These calculated values have been blurred a little, so none is exact.

The table lists the approximate HSE06 transition level above valence band (+2/+1) for the C–Te complex (C_i–Te_Si) in diamond cubic silicon (Fd-3m) (remark: the host may rearrange around Te_Si–C_i(+1)) as 0.41 eV.
For the C–P complex (C_i–P_C) in 4H-silicon carbide (remark: P_C–C_i(0) is lower with its parts further apart), the transition level above valence band (0/-1) at the approximate r²SCAN level of theory is 1.73 eV.
As for Ge on Si's site next to Te on Si's site in diamond cubic Si (Fd-3m), the transition level above valence band (+2/+1) with approximate HSE06 comes out at about 0.23 eV.
The approximate HSE06 data give the transition level above valence band (+2/0) for the Zr–C complex (Zr_Al–C_Al) in corundum (alumina) (remark: C_Al–Zr_Al(0) has rearranged away from the named sites) as about 4.4 eV.
At the approximate r²SCAN level, the transition level above valence band (+2/0) for La on Ca's site next to interstitial H in CaF2 (Fm-3m) (remark: La_Ca–H_i(+2) is lower with its parts further apart) is about 4.12 eV.
With the approximate PBE0 functional, the transition level above valence band (+3/+1) for the vacancy–Sn complex (V_O–Sn_In) in bixbyite indium oxide works out to about 2.51 eV.
In approximate r²SCAN, the transition level above valence band (-2/-3) associated with the vacancy–F complex (V_Sn–F_O) in rutile tin dioxide (remark: F_O–v_Sn can rearrange into a lower defect) is 1.54 eV.
Approximate PBE0 transition level above valence band (-4/-5) for Ti on Hf's site next to a vacancy of Hf in monoclinic HfO2 (P21/c) (remark: Ti_Hf–v_Hf(-4) may not be converged; some electrons of Ti_Hf–v_Hf(-5) may be the host's own; Ti_Hf–v_Hf(-5) may not be converged; Ti_Hf–v_Hf can rearrange into a lower defect): 5.05 eV.
For the F–C complex (F_O–C_O) in beta-gallium oxide (remark: C_O–F_O(+5) may not be converged; the host may rearrange around C_O–F_O(+3)), we find the approximate PBE0 transition level above valence band (+5/+3) to be 2.64 eV.
Approximate HSE06 predicts the transition level above valence band (+1/0) for the Zr–Mg complex (Zr_Sc–Mg_Sc) in cubic scandium oxide (Ia-3) to be 0.8 eV.
Applied to the Ta–Si complex (Ta_Zr–Si_Zr) in monoclinic zirconia, approximate PBE0 gives the transition level above valence band (+2/+1) as 1.17 eV.
